Calculated results with some random noise added

With approximate HSE06, we obtain for C_O–La_Hf in monoclinic hafnium oxide (remark: the host may rearrange around C_O–La_Hf(+5); C_O–La_Hf(+5) may not be converged; the host may rearrange around C_O(+6); C_O(+6) may not be converged) a binding energy (positive if they attract) (C_O(+6) + La_Hf(-1) → C_O–La_Hf(+5)) of 1.88 eV.

Calculations on F_O–Mg_Hf in ordered Hf₀.₅Zr₀.₅O₂ (Pc, monoclinic) (an ordered alloy) with approximate HSE06 (remark: the host may rearrange around F_O–Mg_Hf(+1); the host may rearrange around Mg_Hf(0)) yield a binding energy (positive if they attract) (F_O(+1) + Mg_Hf(0) → F_O–Mg_Hf(+1)) of 1.48 eV.

With approximate HSE06, we obtain for N on O's site next to interstitial Li in beta-Ga2O3 (C2/m) a binding energy (positive if they attract) (N_O(0) + Li_i(+1) → N_O–Li_i(+1)) of 0.08 eV.

Calculations on Hf_La–V_La in A-type lanthanum oxide with approximate HSE06 yield a binding energy (positive if they attract) (Hf_La(+1) + v_La(-3) → Hf_La–v_La(-2)) of 0.52 eV.

Calculations on B_Si–B_Si in beta-silicon carbide with approximate HSE06 yield a binding energy (positive if they attract) (B_Si(-1) + B_Si(0) → B_Si–B_Si(-1)) of 0.46 eV.

With approximate HSE06, we obtain for Li_Be–Li_Be in wurtzite beryllium oxide a binding energy (positive if they attract) (between neutral defects) of 0.31 eV.

With approximate HSE06, we obtain for Ge_Al–Mg_Al in wurtzite aluminum nitride (P6₃mc, hexagonal) a binding energy (positive if they attract) (Ge_Al(-1) + Mg_Al(-1) → Ge_Al–Mg_Al(-2)) of -0.52 eV.

With approximate HSE06, we obtain for Ga_Zn–V_Zn in IGZO (P2/m, monoclinic) (an ordered alloy) (remark: the host may rearrange around Ga_Zn–v_Zn(+2); a lower state of Ga_Zn–v_Zn(+2) may be missing; the host may rearrange around v_Zn(+1); a lower state of v_Zn(+1) may be missing) a binding energy (positive if they attract) (Ga_Zn(+1) + v_Zn(+1) → Ga_Zn–v_Zn(+2)) of 0.04 eV.

Calculations on Mg on B's site next to S on N's site in BN (F-43m) with approximate HSE06 yield a binding energy (positive if they attract) (Mg_B(0) + S_N(+1) → Mg_B–S_N(+1)) of -0.57 eV.

With approximate HSE06, we obtain for Hf_Si–Si_N in β-silicon nitride (remark: Hf_Si–Si_N(+4) may not be converged) a binding energy (positive if they attract) (Hf_Si(0) + Si_N(+2) + 2 h⁺ → Hf_Si–Si_N(+4)) of 3.31 eV.

Calculations on Ga_As–Hᵢ in ZB gallium arsenide with approximate HSE06 yield a binding energy (positive if they attract) (between neutral defects) of 2.1 eV.

With approximate HSE06, we obtain for Sb_Si–Te_Si in silicon-I a binding energy (positive if they attract) (Sb_Si(+1) + Te_Si(0) + e⁻ → Sb_Si–Te_Si(0)) of 0.18 eV.